Estimates, from a fitted model

# ML-estimated band gap [eV]; ML-estimated polycrystalline Young's modulus [GPa]
Cs2In2O3Te: 2.25, 38.9
TiO0.4S1.6: 0.77, 78
Ba2LiMg2Sb3: 0.85, 55
Gd2W0.75S2.25O12 (Pba2): 4.30, 77
RbVSe1.85S0.15O7: 2.63, 46.1
CeDySe3 (Pnma): 1.07, 79
RbNb3S2O12: 3.41, 80
DyAgTe2: 1.17, 56
BaFeSF: 1.68, 82
Sb1.85Nb0.15O3: 2.93, 58
Li5NI2 (Fm-3m): 2.84, 41.2
NaYb(ZrSe3)2: 1.03, 52
Dy0.4La0.6ClS: 2.87, 75
Ga2Mg2Se5: 2.36, 52
RbNd(IO3)4: 4.10, 44.6
RbTb9(Sr2Se9)2: 2.02, 67
EuErAgSe3: 1.79, 67
CuBr1.84Cl0.16O6: 2.95, 36.4
K2Hg3Te4: 1.48, 24.8
Li3SbSe3: 2.03, 34.3
SrH6C2O7: 4.97, 35.6
SrGeF6 (R-3): 8.54, 30.5
SiBeP2: 2.02, 175
SrLiB0.75Sc0.25S3: 3.03, 61
Cs2P3O8: 7.05, 34.2
TlAsO2: 2.82, 33.1
CuB0.98C0.02S2: 3.59, 164
P7Pb: 0.93, 65
Te16H8S2N2F2: 1.23, 25.0
Rb2ErIn10FeS19: 1.58, 55
K0.2Na0.8H9O5: 6.39, 29.6
Fe1.11V0.89O3: 0.80, 158